Estimates from a network trained on simulations for materials that may not exist (not first-principles results):

According to ML-r²SCAN+rVV10, Ag(001) on Li2CO3(001) (zabuyelite structure) (remark: this method failed a lab check) has a work of separation of 0.39 J/m². According to ML-r2SCAN meta-GGA, HfNb3C3 in I4132 has a plasma frequency of 2.63 eV. At the ML-HSEsol level, NaMgGaS3 (sodium magnesium gallium sulfide) in Cc shows a static dielectric constant of 7.0. According to ML-r2SCAN meta-GGA, copper containing dissolved antimony at 750 kelvin has a free energy of segregation to grain boundaries of -0.71 eV. At the ML model of a dielectric-dependent hybrid + spin-orbit coupling level, the KxNa1−xNbO3 (x = 0.5)–BaTiO3 heterointerface (substrate: KNbO3(001)) (remark: this method failed a lab check) shows an electron barrier from the first layer into the second of 0.39 eV. At the ML-HSE06 hybrid DFT level, K6Ca4SbH9Cl3F5 in P1 shows a predicted band gap of 4.07 eV. At the ML-r2SCAN meta-GGA level, a-SiO2/(Ce,V)Ox/a-HfO2 (Ce:V = 75:25 in the interlayer) (remark: a learned potential made the glass; this method failed a lab check; the HfO2 is largely crystalline) shows a threshold shift of -0.469 V. At the ML model of a dielectric-dependent hybrid + spin-orbit coupling level, the BaxCa1−xSnO3 (x = 0.5)–SrHfO3 heterointerface (substrate: PbZrO3(001)) (remark: this method failed a lab check) shows a hole barrier from the first layer into the second of -0.13 eV. At the ML-RPBE level, a (101) slab of La5Co2Pd intermetallic in I4/mcm shows an adsorption energy of CO by RPBE of -2.20 eV. According to ML-HSE06 + spin-orbit coupling, the InxAl1−xAs (x = 0.625)–InAs1−xSbx (x = 0.0625) heterointerface (substrate: CdSe(110)) (remark: this method failed a lab check) has an electron barrier from the first layer into the second of -0.33 eV. At the ML-r2SCAN meta-GGA level, amorphous 27.4Ga2O3–52.2GeO2–20.4SiO2 (mol%) (remark: a learned potential made the glass) shows a static dielectric constant of 7.8. At the ML-r²SCAN+rVV10 with HSE06 band edges level, hexagonal TaSi2(10-11) on rock-salt MgO(100) (remark: this method failed a lab check) shows an electron barrier of 3.05 eV. At the ML-r2SCAN meta-GGA level, a Zn6NiSn4OsPt2(11-21) slab in P63/mmc shows a surface energy of 1.10 J/m². At the ML-r²SCAN+rVV10 level, the (10-14) surface of HgCd3Cl8 in R-3m shows an ionization potential of 7.58 eV. According to ML-r²SCAN with HSE06's shift, amorphous Al0.54La0.35Hf0.11O1.27N0.19 (remark: a learned potential made the glass; this method failed a lab check) has a predicted Tauc gap of 4.57 eV. At the ML-r2SCAN meta-GGA level, SrPd3Sn intermetallic in Imma shows a predicted band gap of 0.00 eV. At the ML-RPBE level, a (112) slab of Y4Rh3Sn intermetallic in P4/mmm shows an adsorption energy of O by RPBE of -1.87 eV. According to ML-r²SCAN with HSE06 band edges, Bi substituting for La (Bi_La) in La2MgPtO6 (lanthanum magnesium platinum oxide) in P21/c (remark: further charges may be stable) has a transition level above valence band (0/-1) of 3.06 eV. According to ML-r2SCAN meta-GGA, a (210) slab of Ti3RhAl2C (titanium rhodium aluminum carbide) in Fd-3m has an adsorption energy of NH3 by r2SCAN of -1.41 eV. According to ML-r2SCAN meta-GGA, a (101) slab of RbGdHfO4 (rubidium gadolinium hafnium oxide) in P-421m has an ionization potential of 4.56 eV. At the ML-r²SCAN+rVV10 with HSE06 band edges level, the perovskite CaSnO3(010)/rhombohedral CsICl2(01-12) interface shows a valence offset (film less substrate) of -0.53 eV. According to ML-r²SCAN+rVV10, a cubic RuAl(110)/orthorhombic Bi2GeO5(100) junction (remark: this method failed a lab check) has a work of separation of 2.17 J/m². At the ML-r²SCAN+rVV10 level, amorphous 32.8Ga2O3–31.1Nb2O5–36.1SnO2 (mol%) (remark: a learned potential made the glass) shows a formation energy of -2.31 eV/atom. At the ML-r2SCAN meta-GGA level, a dilute Ni solute in Pd shows a heat of solution from its element of 0.03 eV.